Machine-learning estimates, not calculations

ML-r2SCAN+rVV10 gives the Cmcm YGe₃(001)/R-3m RbDyS₂(0001) interface (remark: this method failed a lab check: work of separation) a work of separation of 0.28 J/m².
ML-r2SCAN+rVV10 gives the Im-3m Na(110)/P4₂/mnm MnO₂(100) interface (remark: this method failed a lab check: work of separation) a work of separation of 1.76 J/m².
ML-r2SCAN+rVV10 gives the P6₂22 NbSi₂(10-10)/Pnma Ru₄Si₃(001) interface a work of separation of 4.5 J/m².
ML-r2SCAN+rVV10 gives the Pm-3m TiTc(110)/Fm-3m LuN(100) interface (remark: this method failed a lab check: work of separation) a work of separation of 2.03 J/m².
ML-r2SCAN+rVV10 predicts that the Fm-3m NiSi₂(111)/Cmcm BaPd(010) interface has a work of separation of 1.4 J/m².
ML-r2SCAN+rVV10 gives the P3₁21 GeO₂(10-10)/Cmc2₁ Ge₂ON₂(110) interface a work of separation of 3.3 J/m².
ML-r2SCAN+rVV10 predicts that Pm-3m FeNi3(100) on Cmc21 SrBi2Ta2O9(100) (remark: this method failed a lab check: work of separation) has a work of separation of 2.22 J/m².
ML-r2SCAN+rVV10 predicts that I-42d CuAlS2(110) on Pn-3m Cu2O(110) has a work of separation of 1.41 J/m².
ML-r2SCAN+rVV10 predicts that P-6m2 WN(0001) on Fd-3m Ge(100) (remark: this method failed a lab check: work of separation) has a work of separation of 3.4 J/m².
ML-r2SCAN+rVV10 predicts that the P4₂/nmc HfO₂(101)/P-3m1 Mg₃Nb₆O₁₁(0001) interface has a work of separation of 1.52 J/m².
ML-r2SCAN+rVV10 predicts that Cmcm Nb2B3(010) on Cmc21 WP2(010) has a work of separation of 3.46 J/m².
ML-r2SCAN+rVV10 gives P-3m1 Co2AlSi2(11-20) on Pm-3m TiRu(100) a work of separation of 4.07 J/m².
ML-r2SCAN+rVV10 gives the Fd-3m Gd₂Ti₂O₇(100)/I4/mmm CaO₂(001) interface a work of separation of 0.96 J/m².
ML-r2SCAN+rVV10 predicts that the Pm-3m TiRu(110)/P6₃/mmc BN(0001) interface (remark: this method failed a lab check: work of separation) has a work of separation of 1.12 J/m².
ML-r2SCAN+rVV10 gives the I4/mmm In(110)/Fddd RuAl₂(001) interface (remark: this method failed a lab check: work of separation) a work of separation of 1.93 J/m².
ML-r2SCAN+rVV10 gives the I4/mcm CuAl₂(110)/R-3c Cr₂O₃(0001) interface (remark: this method failed a lab check: work of separation) a work of separation of 3.12 J/m².
ML-r2SCAN+rVV10 predicts that the Im-3m W(110)/P2/c InTaO₄(010) interface (remark: this method failed a lab check: work of separation) has a work of separation of 2.15 J/m².
ML-r2SCAN+rVV10 gives the Pm-3m ZrRh₃(110)/Pm-3m Ba₃SnO(110) interface a work of separation of 1.92 J/m².
ML-r2SCAN+rVV10 gives a film of Bi(0001) on PbF₂(110) (remark: this method failed a lab check: a work of adhesion's change between two substrates) a work of separation of 0.24 J/m².
ML-r2SCAN+rVV10 predicts that Ti(0001) on HfO2(001) (baddeleyite structure) (remark: this method failed a lab check: a work of adhesion's change between two substrates) has a work of separation of 3.02 J/m².
ML-r2SCAN+rVV10 predicts that the I4₁/amd GdVO₄(110)/Fm-3m KCl(100) interface has a work of separation of 0.35 J/m².
ML-r2SCAN+rVV10 gives the P4₂/nmc HfO₂(100)/Pa-3 MgSe₂(110) interface a work of separation of 1.15 J/m².
ML-r2SCAN+rVV10 gives the P6/mmm NdGa₂(10-12)/Pm-3m RuAl(100) interface a work of separation of 4.68 J/m².
ML-r2SCAN+rVV10 predicts that the P-3m1 TiSe₂(0001)/R-3m Ti₈C₅(0001) interface has a work of separation of 2.95 J/m².